# Machine-learning estimates for materials that may not exist (not calculations)

[ML-r²SCAN+D4] Cr1 S1 (space group #176), neutral S vacancy, S-rich: defect formation energy = 3.49 eV
[ML-r²SCAN+rVV10] CuInO₂(011̄2) covered by ScPt₃(100) (remark: this method failed a lab check): work of separation = 2.10 J/m²
[ML-r²SCAN+rVV10] Ba2 Se4 Si1 (space group #11), neutral Ba vacancy, Ba-rich: defect formation energy = 7.16 eV
[an ML model of a dielectric-dependent hybrid + SOC] KTaO₃–AgNbO₃ heterointerface, strained to KSbO₃ (001) (remark: this method failed a lab check): electron barrier from the first layer into the second = -0.61 eV
[ML-r²SCAN] Th3 Y1 (space group #12), neutral Th vacancy, Th-rich: defect formation energy = 1.80 eV
[ML-HSE06] CaAlTaO5 (space group C2/c), F on O's site (remark: further charges may be stable): transition level above valence band (0/-1) = 5.28 eV
[ML-HSE06] F6 Li2 Pd1 (space group #136): electronic permittivity = 2.61
[ML-r²SCAN] Rh host with Ca solute at T = 550 K: free energy of segregation to grain boundaries = -1.24 eV
[ML-r²SCAN+rVV10] Fr5PaTiN2O12 (space group P1): estimated band gap = 2.92 eV
[ML-HSE06 on a learned potential's paths] Al1 Nb1 O4 (space group #13), Al vacancy hopping, ion charge: 3, path: the easiest: migration barrier = 2.14 eV
[ML-r²SCAN] As4 Nd4 Sr5 Te3 (space group #111) (remark: 4f levels left out): estimated band gap = 0.00 eV
[ML-r²SCAN+rVV10] amorphous In68Ag24Sn8 oxide (remark: a learned potential made the glass): Young's modulus = 95 GPa
[ML-HSE06] MgGeO3 (space group Cmcm), Al on Mg's site (remark: further charges may be stable): transition level above valence band (+1/0) = 4.79 eV
[an ML model of a dielectric-dependent hybrid + SOC] β-Al₀.₇₅In₀.₂₅GaO₃–β-(Al₀.₇₅Ga₀.₂₅)₂O₃ heterointerface, strained to β-Al₀.₅In₀.₂₅Ga₁.₂₅O₃ (001) (remark: this method failed a lab check): electron barrier from the first layer into the second = 0.79 eV
[an ML model of the study of adsorption in HSE06 (starting from r²SCAN's structures)] TaFe4Ir (space group F-43m), (110) surface: adsorption energy of OH by HSE06 = -1.41 eV
[ML-r²SCAN, quasi-harmonic to first order] Tb2NiAl (space group P21/m): mean linear thermal expansion at 300 K by r2SCAN = 11.3 10⁻⁶/K
[ML-r²SCAN] Hf2 N3 Y1(112) surface (space group #71): work function = 1.90 eV
[ML-PBEsol] C2 Cr3 Hf10 Si6(0001) surface (space group #164): work function = 3.68 eV
[ML-r²SCAN] B3 Ga3 P28 Rb6 (space group #122) (remark: without LO-TO splitting): top optical phonon = 642 cm-1
[an ML model of a dielectric-dependent hybrid + SOC] Ba₀.₅Ca₀.₅TiO₃–PbTi₀.₅Ge₀.₅O₃ heterointerface, strained to SrHfO₃ (001) (remark: this method failed a lab check): hole barrier from the first layer into the second = -0.65 eV
[ML-r²SCAN+rVV10 with HSE06 band edges] Mo(110) contact to Ca₃SnO(110) (remark: this method failed a lab check): electron barrier = 0.60 eV
[ML-r²SCAN on a learned potential's paths] Cu2 N1 Ti4 (space group #227), N vacancy hopping, path: the easiest: migration barrier = 3.25 eV
[ML-HSE06] Co1 N1 O1 Zn1 (space group #29), Co vacancy (remark: further charges may be stable): transition level above valence band (+1/0) = 0.95 eV
[ML-r²SCAN with hybrid band edges] amorphous Al₀.₇B₀.₃O₁.₅/1L-WSe₂ interface (remark: a learned potential made the glass; this method failed a lab check): electron barrier = 1.69 eV
[an ML model of the study of adsorption in HSE06 (starting from r²SCAN's structures)] Ca1 Y5 Zn6(131) surface (space group #65): adsorption energy of H by HSE06 = -0.85 eV
[ML-r²SCAN+rVV10] ScZr2N3I2 (space group R3m): energy of formation = -1.72 eV/atom
[ML-r²SCAN+rVV10 with HSE06 band edges] LiH(100)/CuGaS₂(101) heterostructure: valence offset (film less substrate) = -0.33 eV
[ML-r²SCAN] Rb2MgO2 (space group P3m1): energy of formation = -1.76 eV/atom
[ML-r²SCAN with HSE06's shift] a-Ta₂O₅-ZrO₂ (molar ratio 92.3:7.7) (remark: a learned potential made the glass; this method failed a lab check): estimated Tauc gap = 4.66 eV
[ML-r²SCAN on a learned potential's paths] Ni3 Pt4 Zn1 (space group #139), Pt hopping between interstitial positions, path: the easiest: migration barrier = 0.42 eV
[ML-r²SCAN] Cu host with Ti solute at T = 900 K: free energy of segregation to grain boundaries = -0.42 eV
[ML-r²SCAN] Ta₃B₄ on top of CdSe(0001): interface energy = 1.39 J/m²